Estimated by a model fitted to DFT

estimated r2SCAN+rVV10 gives a Fm3̄m lead telluride (100)/Pm3̄m potassium zinc fluoride (100) stack a work of separation of 0.47 J/m².
estimated r2SCAN+rVV10 gives a Pm3̄m NdZn(110)/Pm3̄m potassium zinc fluoride (110) stack (remark: this method failed a lab check: work of separation) a work of separation of 1.36 J/m².
estimated r2SCAN+rVV10 gives Fm-3m CaS(100) on I4/mmm Ca2ZnN2(001) a work of separation of 0.51 J/m².
estimated r2SCAN+rVV10 gives a Fm3̄m vanadium nitride (100)/I4̄2d silver aluminum sulfide (101) stack (remark: this method failed a lab check: work of separation) a work of separation of 1.13 J/m².
estimated r2SCAN+rVV10 gives a Pm3̄m LaPd₃(111)/P6₃/mmc Hf₃Al₃C₅(0001) stack a work of separation of 3.1 J/m².
estimated r2SCAN+rVV10 gives a Pnma Ru₂Si(010)/R3̄c titanium(III) oxide (011̄2) stack a work of separation of 2.84 J/m².
estimated r2SCAN+rVV10 predicts that Fm-3m LaH2(110) on P-6m2 TaN(10-11) has a work of separation of 2.37 J/m².
estimated r2SCAN+rVV10 predicts that a C2/m indium germanate (010)/Pnma SrCaSn(001) stack has a work of separation of 2.2 J/m².
estimated r2SCAN+rVV10 gives a Fm3̄m ceria(111)/I4₁/a calcium molybdate (112) stack a work of separation of 1.37 J/m².
estimated r2SCAN+rVV10 gives CuAu(101) on Ta3N5(011) (pseudobrookite structure) (remark: this method failed its lab check) a work of separation of 1.3 J/m².
estimated r2SCAN+rVV10 predicts that a Fm3̄m palladium(100)/Pm3̄m LaPb₃(100) stack has a work of separation of 3.29 J/m².
estimated r2SCAN+rVV10 predicts that CuZn(110) in contact with indium tantalate (1̄11) (remark: this method failed a lab check: a work of adhesion's change between two substrates) has a work of separation of 1.06 J/m².
estimated r2SCAN+rVV10 predicts that Pmn21 WTe2(001) on P-6m2 MoP(10-10) has a work of separation of 0.51 J/m².
estimated r2SCAN+rVV10 predicts that a Pnma dicobalt silicide (001)/Pnma titanium monosilicide (001) stack has a work of separation of 3.47 J/m².
estimated r2SCAN+rVV10 gives a Fm3̄m terbium arsenide (100)/Ibam silicon diselenide (010) stack (remark: this method failed a lab check: work of separation) a work of separation of 0.44 J/m².
estimated r2SCAN+rVV10 gives a P4/mmm titanium aluminide (110)/P6/mmm yttrium disilicide (112̄0) stack a work of separation of 2.35 J/m².